Learned estimates of DFT results for real and hypothetical materials (not first-principles results):

- Pm-3m RuAl(100) on Fm-3m LiI(100): ML-r2SCAN+rVV10 with HSE06 band edges (remark: this method failed a lab check) n-type Schottky barrier height 2.18 eV
- Hf2Pt3Si2 (space group Pbam, #55), Pt–Si antisite pair, charge: 0: ML-r²SCAN defect formation energy E_form of a closely spaced antisite pair 2.09 eV
- silver trifluoromethanesulfonate (space group R-3, #148): ML-r2SCAN and r2SCAN+rVV10 ε(0) 4.32
- Y8RuSi7O28 (space group Cm, #8), neutral V_O, O-rich growth conditions: ML-HSE defect formation enthalpy ΔHf 4.05 eV
- LaAl2GaFe3Si2 (space group P-4m2, #115): ML-r²SCAN predicted band gap Eg 0.00 eV
- ScNbO4 (space group P2/c), Sc and Nb on each other's sites, charge: 0: ML-r²SCAN defect formation energy E_form of a closely spaced antisite pair 0.84 eV
- Rh5ZnIn4 (space group P4/mmm, #123): ML-r²SCAN shear modulus μ 75 GPa
- amorphous Ge12Ni10Zr78 alloy: ML-r²SCAN (remark: a learned potential made the glass) volumetric mass density 6.70 g/cm3
- film of InP(110) on MgSe(110) [F-43m]: ML-r2SCAN+rVV10 with HSE06 band edges VBO (film relative to the substrate) 1.34 eV
- Ru(10-11)/Hf3Al3C5(0001): ML-r2SCAN+rVV10 (remark: this method failed a lab check) interfacial work of separation 4.24 J/m²
- Cmmm Nb5B6(010) on P63mc ZnS(0001)A [4H polytype]: ML-r2SCAN+rVV10 with HSE06 band edges (remark: this method failed a lab check) n-type Schottky barrier height 1.45 eV
- a-Ga16S69Sb15: ML-HSE (remark: a learned potential made the glass) predicted bandgap energy with band tails omitted 2.01 eV
- P63/mmc Ta2AlC(0001) on Pmn21 Ag3PS4(100): ML-r2SCAN+rVV10 (remark: this method failed a lab check) interfacial work of separation 3.20 J/m²
- CrO3 (space group P21/c), interstitial O: ML-HSE (remark: further charges may be stable) (0/-) defect level above the top of the valence band 2.74 eV
- tellurium dioxide (space group Fdd2, #43), Sb_Te: ML-r2SCAN with HSE06 band edges (remark: further charges may be stable) (0/-) defect level above the top of the valence band 1.36 eV
- a-Ta0.59Si0.34Ti0.07OxNy (N/(N+O) = 0.2): ML-r²SCAN (remark: a learned potential made the glass) formation energy -2.49 eV/atom
- Ti2IrSi (space group P2_1/m, #11): ML-r²SCAN predicted band gap Eg 0.00 eV
- Te3Ir18Rh12Se2(11-21) (space group P-31m, #162): ML-r²SCAN vacuum work function 4.86 eV
- amorphous Ba54Mo46 alloy: ML-r²SCAN (remark: a learned potential made the glass; the modulus is about 15% above a fully relaxed glass's) Young's modulus 21.1 GPa
- a-La0.58Al0.23P0.19O1.69: ML-r2SCAN+rVV10 (remark: a learned potential made the glass) Young's modulus 78 GPa
- HfN3O(110) (space group Pm-3m, #221): ML-GGA-PBEsol specific surface energy 0.17 J/m²
- La2O2Se(01-11)/Y2Ge2O7(001): ML-r2SCAN+rVV10 (remark: this method failed a lab check) interfacial work of separation 1.06 J/m²
- Ni2Si in contact with N-terminated diamond(100): ML-r2SCAN with HSE06 band edges (remark: this method failed a lab check) n-type Schottky barrier height 3.19 eV
- CoOsAl2 (space group P4/mmm, #123): ML-r²SCAN predicted band gap Eg 0.00 eV
- amorphous Ge18Sn7Se75: ML-r2SCAN+rVV10 (remark: a learned potential made the glass) formation energy -0.15 eV/atom
- YCu6Zr8(111) (space group Fm-3m, #225): ML-RPBE E_ads of CO (RPBE) -2.99 eV
- CaRuB4(100) (space group Pbam, #55): ML-r²SCAN vacuum work function 3.73 eV
- Ag9Au2Sn(001) (space group P4/mmm, #123): an ML model of the study of adsorption in HSE06+D4 (starting from r2SCAN's structures) H* adsorption energy ΔE_ads (hybrid DFT, HSE06+D4) 0.11 eV
- BaAcScZrO6 (space group C2/m, #12): ML-r²SCAN mh* 2.41 m_0
- Zn0.1875Mg0.8125Se/GaAs0.5Sb0.5 interface on a (001) GaSb substrate: ML-HSE06 with spin–orbit coupling (remark: this method failed a lab check) VBO (first layer relative to the second layer) -1.93 eV
- SrTi7Hf8N16(01-3) (space group P-1, #2): ML-GGA-PBEsol vacuum work function 2.27 eV
- RhZr15Si16 (space group Cm, #8): ML-r²SCAN incompressibility 148 GPa